Surrogate-model predictions for known or invented materials (not simulated directly)

Q: What does ML-DFT-HSE06 give for melt-quenched amorphous Si0.46Ta0.45La0.09O2.18 (remark: a learned potential made the glass)?
A: The predicted electronic band gap taking tail states into account is 5.1 eV.

Q: What does ML-r2SCAN+D3 give for melt-quenched amorphous Te0.47Se0.41Ge0.06As0.06 (remark: a learned potential made the glass)?
A: The predicted gap without tail states is 1.1 eV.

Q: What does ML-DFT-HSE06 give for amorphous Si69Al31 oxynitride with 6% N (remark: a learned potential made the glass)?
A: The predicted electronic band gap taking tail states into account is 5.3 eV.

Task: estimate the ML-r2SCAN+D3 result for amorphous As43Ga5S44Se8 (remark: a learned potential made the glass).
Answer: predicted gap without tail states 1.8 eV

Q: What does ML-DFT-HSE06 give for amorphous As93Ti7 oxynitride with 23% N (remark: a learned potential made the glass)?
A: The predicted electronic band gap taking tail states into account is 3.2 eV.

Q: What does ML-DFT-HSE06 give for melt-quenched amorphous Si0.58La0.29Al0.13O1.79 (remark: a learned potential made the glass)?
A: The predicted electronic band gap taking tail states into account is 5.8 eV.

Q: What does ML-DFT-HSE06 give for melt-quenched amorphous Si0.87Mg0.13Ox (remark: a learned potential made the glass)?
A: The predicted electronic band gap taking tail states into account is 5.8 eV.

Q: What does ML-r2SCAN+D3 give for melt-quenched amorphous S0.52Si0.29Se0.19 (remark: a learned potential made the glass)?
A: The predicted gap without tail states is 2.8 eV.

Q: What does ML-DFT-HSE06 give for melt-quenched amorphous silicon yttrium scandium oxynitride (Si0.69Y0.2Sc0.11O1.041N0.536) (remark: a learned potential made the glass)?
A: The predicted electronic band gap taking tail states into account is 4.4 eV.

Q: What does ML-DFT-r2SCAN give for amorphous Sb74Ta18Sc8 oxynitride with 9% N (remark: a learned potential made the glass)?
A: The predicted electronic band gap taking tail states into account is 2.6 eV.

Q: What does ML-DFT-HSE06 give for melt-quenched amorphous silicon titanium tantalum oxynitride (Si0.82Ti0.1Ta0.08O1.173N0.578) (remark: a learned potential made the glass)?
A: The predicted electronic band gap taking tail states into account is 3.1 eV.

Task: estimate the ML-DFT-r2SCAN result for melt-quenched amorphous Si0.76Al0.12Ta0.12Ox (remark: a learned potential made the glass).
Answer: predicted electronic band gap taking tail states into account 4.0 eV

Task: estimate the ML-DFT-r2SCAN result for amorphous Mg65Ga28Ti7 oxide (remark: a learned potential made the glass).
Answer: predicted electronic band gap taking tail states into account 3.3 eV

Task: estimate the ML-DFT-r2SCAN result for amorphous Si93Al4Sr3 oxide (remark: a learned potential made the glass).
Answer: predicted electronic band gap taking tail states into account 4.9 eV

Q: What does ML-r2SCAN+D3 give for amorphous Si13Se87 (remark: a learned potential made the glass)?
A: The predicted gap without tail states is 1.8 eV.

Task: estimate the ML-DFT-HSE06 result for melt-quenched amorphous Al0.56Si0.4Ta0.04O1.74 (remark: a learned potential made the glass).
Answer: predicted electronic band gap taking tail states into account 5.5 eV

Q: What does ML-DFT-r2SCAN give for amorphous Si65Mg31Sr4 oxide (remark: a learned potential made the glass)?
A: The predicted electronic band gap taking tail states into account is 4.4 eV.

Task: estimate the ML-DFT-HSE06 result for melt-quenched amorphous magnesium silicon yttrium tantalum oxynitride (Mg0.44Si0.29Y0.22Ta0.05O0.881N0.396) (remark: a learned potential made the glass).
Answer: predicted electronic band gap taking tail states into account 4.0 eV

Q: What does ML-DFT-HSE06 give for melt-quenched amorphous Se0.65S0.26Ge0.09 (remark: a learned potential made the glass)?
A: The predicted gap without tail states is 2.5 eV.

Q: What does ML-DFT-r2SCAN give for melt-quenched amorphous Al0.68Si0.23Sc0.09O1.61 (remark: a learned potential made the glass)?
A: The predicted electronic band gap taking tail states into account is 4.3 eV.

Task: estimate the ML-DFT-HSE06 result for melt-quenched amorphous Si0.48Al0.43Y0.09O1.74 (remark: a learned potential made the glass).
Answer: predicted electronic band gap taking tail states into account 5.7 eV

Task: estimate the ML-DFT-r2SCAN result for melt-quenched amorphous Nb0.5Si0.38Ti0.12O2.25 (remark: a learned potential made the glass).
Answer: predicted electronic band gap taking tail states into account 3.3 eV

Q: What does ML-DFT-HSE06 give for amorphous La56Si37Mg7 oxide (remark: a learned potential made the glass)?
A: The predicted electronic band gap taking tail states into account is 5.5 eV.

Q: What does ML-DFT-r2SCAN give for amorphous As62La38 oxynitride with 32% N (remark: a learned potential made the glass)?
A: The predicted electronic band gap taking tail states into account is 2.7 eV.

Q: What does ML-DFT-r2SCAN give for melt-quenched amorphous Ta0.5Mg0.25Si0.25O2 (remark: a learned potential made the glass)?
A: The predicted electronic band gap taking tail states into account is 3.8 eV.

Task: estimate the ML-DFT-HSE06 result for melt-quenched amorphous silicon yttrium tantalum titanium oxynitride (Si0.69Y0.18Ta0.09Ti0.04O1.471N0.323) (remark: a learned potential made the glass).
Answer: predicted electronic band gap taking tail states into account 3.9 eV

Q: What does ML-DFT-HSE06 give for melt-quenched amorphous SiZrOx (Si:Zr = 81:19) (remark: a learned potential made the glass)?
A: The predicted electronic band gap taking tail states into account is 5.8 eV.

Task: estimate the ML-DFT-r2SCAN result for melt-quenched amorphous strontium silicon lanthanum titanium oxynitride (Sr0.41Si0.29La0.2Ti0.1O1.298N0.128) (remark: a learned potential made the glass).
Answer: predicted electronic band gap taking tail states into account 3.2 eV

Q: What does ML-DFT-HSE06 give for melt-quenched amorphous Sr0.64Si0.21Al0.15O1.29 (remark: a learned potential made the glass)?
A: The predicted electronic band gap taking tail states into account is 4.7 eV.

Task: estimate the ML-r2SCAN+D3 result for melt-quenched amorphous Te0.69Ge0.25Sb0.06 (remark: a learned potential made the glass).
Answer: predicted gap without tail states 0.9 eV

Q: What does ML-DFT-HSE06 give for melt-quenched amorphous scandium silicon aluminum oxynitride (Sc0.45Si0.45Al0.1O1.031N0.463) (remark: a learned potential made the glass)?
A: The predicted electronic band gap taking tail states into account is 4.2 eV.

Q: What does ML-DFT-HSE06 give for melt-quenched amorphous yttrium germanium scandium oxynitride (Y0.42Ge0.38Sc0.2O1.127N0.376) (remark: a learned potential made the glass)?
A: The predicted electronic band gap taking tail states into account is 3.9 eV.